Throughout this document, values are a machine-learned model's estimates of what the named functional would produce, not calculations or measurements. Some random noise has been added.

The entry for B substituting for Al and the Na_i defect side by side in Al2O3 (C2/m) records the ML-HSE06 neutral-pair binding energy (positive when the pair is more stable than its separate neutral parts) as 2.7 eV.
According to ML-r2SCAN, the interfacial segregation energy (energy at the preferred interface site, taking the semiconductor interior as zero) for P on the Si sublattice sitting between the Zr5Pb3 film and the Si(001) surface (remark: an idealized interface) equals -1.0 eV.
In the ML-r2SCAN description of Y2O3(110) (bixbyite structure) covered first with S at an areal density of 11.4 nm^-2 and then with V(110) (remark: not checked against measurements), the work of separation is 0.5 J/m².
For the best-site segregation energy of one Pd atom in an interstitial position at the junction of amorphous Al0.6Si0.4O1.7 and Si(001) (remark: an idealized interface; a learned potential made the glass), ML-r2SCAN yields -0.5 eV.
System: the Te_Si substitutional defect at the Si(001) face beneath a layer of BaSi (remark: an idealized interface); functional: ML-r2SCAN; segregation energy: -3.6 eV.
Modelling the V(110)/orthorhombic perovskite-type LaInO3(100) junction incorporating H at an areal density of 4.3 nm^-2 (remark: not checked against measurements) with ML-r2SCAN, one finds that the relaxed interfacial work of separation is 2.8 J/m².
The ML-HSE06 value of the pair binding energy (neutral charge states, negative if unbound) for the 1NN complex of Pt at a site normally held by Ge with a single Ag interstitial in SiGe, ordered as zinc blende (the real alloy is random) is 1.8 eV.
Note that the ML-HSE06 pair binding strength (energy by which the neutral pair lies below its separate neutral constituents) for a single W interstitial directly beside one Na atom in place of a host Ge atom in SiGe is 2.3 eV.
As for substitutional Co on the Si site with one Sr atom in place of a host Ge atom as its nearest neighbour in SiGe, ordered as zinc blende (the real alloy is random), the neutral binding energy (referenced to the two isolated neutral defects, positive if pairing is favoured) with ML-HSE06 comes out at 2.0 eV.
For Mo occupying one Si site adjacent to one Ag atom in an interstitial position in silicon (remark: all defects neutral), ML-HSE06 gives the defect-defect binding energy as about 3.19 eV.
Method: ML-r2SCAN; property: interfacial work of separation; structure: an interface holding an amount of O equivalent to 1 ML between Sn(100) and ZrN(001) (rock salt structure) (remark: not checked against measurements); value: about 0.2 J/m².
The predicted binding energy (neutral pair relative to its separate neutral parts, positive if bound) for N at an interstitial site paired with one H atom in place of a host Si atom at nearest-neighbour distance in SiGe (F-43m), using ML-HSE06, is 2.4 eV.
When an overlayer of Ta(110) on M′-fergusonite-type YTaO4(010) with 2.8 atoms/nm² of Cr at the buried interface (remark: not checked against measurements) is treated with ML-r2SCAN, the interfacial work of separation (both surfaces relaxed, impurity retained by the one that binds it more strongly) is 0.7 J/m².
For the segregation energy (final minus initial energy as the dopant leaves the semiconductor interior for the best interface site) for the S_i defect located at the Si(111)/Cr boundary (remark: an idealized interface), the ML-r2SCAN value is -1.6 eV.
System: Ga(010) on WSi2(101) (molybdenum disilicide structure) with 1.1e15 C atoms per square centimetre trapped beneath the film (remark: not checked against measurements); functional: ML-r2SCAN; relaxed separation work (lower of the values for leaving the impurity on the film or on the substrate): about 1.3 J/m².
